Rough figures, taken from calculations and perturbed at random.

For the interface between a-Hf0.5La0.5O1.5N0.17 and 4H-SiC (remark: a learned potential made the glass), we find the approximate r2SCAN with hybrid band edges valence band offset (barrier for holes from 4H-SiC into Hf0.5La0.5O1.5N0.17) to be 1.0 eV.
Turning to Ta2AlC on GaN(10-10) (remark: this method failed its lab check), the approximate r2SCAN with HSE06 band edges p-type SBH amounts to 2.87 eV.
We consider ZrAs/SiGe (110) (remark: this method failed its lab check), for which the approximate r2SCAN with HSE06 band edges p-type SBH is 0.76 eV.
At the approximate r2SCAN+rVV10 with HSE06 band edges level, the p-type SBH for the 413 MAX phase AlTi4N3 (0001)/orthorhombic perovskite YScO3 (100) interface (remark: this method failed a lab check: a barrier's change between two metals on one substrate) is 5.2 eV.
The approximate r2SCAN+rVV10 with HSE06 band edges number for the p-type SBH of 1L α-In2Se3 (tetrahedral In down)/Ir (111) (remark: this method failed a lab check: a barrier's change between two contacts, against spectra) is 0.9 eV.
